Q: What does ML-r²SCAN+rVV10 give for Cs2Sr3Cu2Sb2S10 (space group C2/m)?
A: The estimated energy gap is 1.4 eV.